Estimated by a model fitted to DFT

Formula & Functional & Remark & Result \\
\hline
tetragonal CoPt(001)/cubic MgS(100) interface & ML-estimated r²SCAN+rVV10 & this method failed a lab check: work of separation & interface separation energy 1.74 J/m2 \\
Im-3m Cs(110) on Fd-3m YPt2(110) & ML-estimated r²SCAN+rVV10 & - & interface separation energy 0.82 J/m2 \\
W(100) (Pm-3n)/monoclinic TaSb$_2$(001) interface & ML-estimated r²SCAN+rVV10 & - & interface separation energy 4.34 J/m2 \\
cubic Mo(111)/cubic ZrRh$_3$(110) interface & ML-estimated r²SCAN+rVV10 & - & interface separation energy 5.39 J/m2 \\
cubic InSb(110)/orthorhombic Ca$_3$AsN(100) interface & ML-estimated r²SCAN+rVV10 & - & interface separation energy 1.07 J/m2 \\
cubic Mg$_2$Sn(110)/cubic GaAs(110) interface & ML-estimated r²SCAN+rVV10 & - & interface separation energy 0.76 J/m2 \\
cubic LaCd(111)/trigonal SrZn$_2$P$_2$(0001) interface & ML-estimated r²SCAN+rVV10 & this method failed a lab check: work of separation & interface separation energy 1.7 J/m2 \\
cubic ErAs(100)/tetragonal TaP(101) interface & ML-estimated r²SCAN+rVV10 & - & interface separation energy 1.74 J/m2 \\
hexagonal Zr$_2$InN(0001)/cubic NaH(100) interface & ML-estimated r²SCAN+rVV10 & this method failed a lab check: work of separation & interface separation energy 0.9 J/m2 \\
Pm-3m Pd3Sn(100) on P4/mmm TiAlN2(001) [rock salt (100)] & ML-estimated r²SCAN+rVV10 & - & interface separation energy 3.29 J/m2 \\
cubic VRh$_3$(111)/monoclinic Te$_2$O$_5$(100) interface & ML-estimated r²SCAN+rVV10 & this method failed a lab check: work of separation & interface separation energy 2.94 J/m2 \\
Pm-3m LiTl(110) on Aea2 Si2CN4(100) & ML-estimated r²SCAN+rVV10 & this method failed a lab check: work of separation & interface separation energy 1.29 J/m2 \\
Zn(0001) on ReB2(11−20) (rhenium diboride structure) & ML-estimated r²SCAN+rVV10 & this method has passed no lab check, and failed one on pairs that react & work of interfacial separation per unit area 2.83 J/m2 \\
LiAlO$_2$(100) with a TiAl(101) overlayer & ML-estimated r²SCAN+rVV10 & this method failed a lab check: a work of adhesion's change between two substrates & work of interfacial separation per unit area 0.81 J/m2 \\
cubic Pd(111)/orthorhombic V$_2$C(010) interface & ML-estimated r²SCAN+rVV10 & - & interface separation energy 4.68 J/m2 \\
C2/m TiO(201) on Pm-3m CsAu(110) & ML-estimated r²SCAN+rVV10 & this method failed a lab check: work of separation & interface separation energy 1 J/m2 \\